Estimated by a model fitted to DFT

ML-predicted HSE06 gives the nearest-neighbour pair of interstitial C and the Y_Al substitutional defect in sapphire (Al2O3) (remark: shallow levels aren't counted) a charge transition level (+4/+2) below the conduction band minimum of 6 eV. estimated HSE06 predicts that a complex of Si substituting for C and the C vacancy at nearest-neighbour separation in 4H-SiC (remark: shallow levels aren't counted) has a ε(-1/-2) measured down from the conduction band edge of 0.4 eV. estimated HSE06 gives an extra Cu atom between lattice sites as a nearest neighbour of one F atom in place of a host O atom in β-Ga2O3 (remark: shallow levels aren't counted) a +3/+2 thermodynamic level below the CBM of 2.72 eV. estimated HSE06 predicts that a complex of a single Cr interstitial and the Ti_Hf substitutional defect at nearest-neighbour separation in monoclinic HfO2 (remark: shallow levels aren't counted) has a transition level below conduction band (+1/0) of 2.38 eV. ML-HSE06 predicts that a nearest-neighbor pair of a Sn_In substitution and a Se_O substitution in bixbyite In2O3 (Ia-3) (remark: shallow levels aren't counted) has an energy of the +3/+1 transition below the conduction band bottom of 1.71 eV. surrogate HSE06 gives a complex of a Cl_i interstitial and a Li interstitial in diamond cubic Si (remark: shallow levels aren't counted) a +1/0 thermodynamic level below the CBM of 0.32 eV.